MgZr₂C in R3̄m, rhombohedral, (0001) face by ML-r2SCAN => surface formation energy 1.17 J/m2
YbSnAs₈ in C222₁, orthorhombic by ML-r²SCAN+rVV10 => shear modulus 24.2 GPa
CsRbSr₂As₂ in P4mm, tetragonal, absolute temperature 300 K by ML-r²SCAN+rVV10 => kL (no isotope scattering) 0.84 W/m·K
TiIr₂O₆ in P2₁/c, monoclinic, (010) face by ML-BEEF-vdW, on RPBE's structures => BEEF-vdW adsorption energy of CO -1.73 eV
CsHfReN4 in Pna21, (100) surface by ML-r2SCAN => surface formation energy 0.60 J/m2
amorphous Co33Si33Sr21Al13 oxide by ML-r²SCAN+rVV10 (remark: a learned potential made the glass) => material density 3.69 g cm⁻³
HgₓZn₁₋ₓTe (x = 0.375)/MgS₁₋ₓTeₓ (x = 0.75) heterostructure, coherently strained to (110)-oriented GaSb by ML-HSE06+SOC (remark: this method failed a lab check) => VBM of Hg₀.₃₇₅Zn₀.₆₂₅Te relative to MgS₀.₂₅Te₀.₇₅ 1.03 eV
MgMnW₃N₅ in P6₃mc, hexagonal, W and Mn on each other's sites, charge: 0 by ML-r2SCAN => close anti-site pair energy 2.97 eV
LaCu₂SiP in I4mm, tetragonal by ML-r2SCAN => electron-phonon resistivity at 300 K 22.9 μΩ·cm
Na₂MgGeO₄ in Pc, monoclinic by ML-HSE06 => E_f -2.11 eV atom⁻¹
Ni(111)/rock salt-structured MgO(001) interface by ML-r²SCAN+rVV10 with HSE06 band edges => φBn 3.54 eV
Nb₁₂Zn₃NiTePd₃ in Fmm2, orthorhombic, (001) face by ML-r2SCAN => surface formation energy 1.76 J/m2
BBi in P4/nmm, tetragonal, (001) face by ML-RPBE => ΔE_ads(HCOO) at the RPBE level -0.16 eV
LaHfO₂(AsO₄) in P1̄, triclinic by ML-r²SCAN+rVV10 => effective mass of electrons 0.82 m_0
amorphous Sn24Sr14Se62 by ML-r²SCAN+rVV10 (remark: a learned potential made the glass) => material density 5.01 g cm⁻³
Tl2PbTe2 in R-3m, (0001) surface, from the bulk band edges by ML-HSE06 => ionisation energy 3.79 eV
K2Li2ThSe4 in C2/m by ML-r²SCAN+rVV10 => mh* 1.50 m_0
CrHf gate electrode on a-HfSiO₄, with 7 interfacial O atoms per nm² by ML-r2SCAN (remark: a learned potential made the glass) => unrelaxed work of adhesion 2.10 J/m2
amorphous silicon magnesium lanthanum oxide (Mg/(Si+Mg+La) = 0.29, La/(Si+Mg+La) = 0.17) by ML-HSE06 (remark: a learned potential made the glass) => estimated electronic gap counting tail states 5.64 eV
Sr-doped Cu at 400 K by ML-r2SCAN => Gibbs energy of GB segregation -2.00 eV
LaMgPd in P6̄2m, hexagonal by ML-r2SCAN => electron-phonon resistivity at 300 K 68 μΩ·cm
LaLuSi₂Se₆ in R3, rhombohedral by ML-r²SCAN+rVV10 (remark: without LO-TO splitting) => highest-frequency Γ mode without LO–TO splitting 503 cm-1
Rb2Mn(SeO4)2·2H2O in P-1 by ML-r²SCAN+U (remark: without LO-TO splitting) => highest-frequency Γ mode without LO–TO splitting 3575 cm-1
amorphous In-Sn-Zn-O (cation ratio In:Sn:Zn = 75:16:9) by ML-r2SCAN (remark: a learned potential made the glass) => static k value 15.9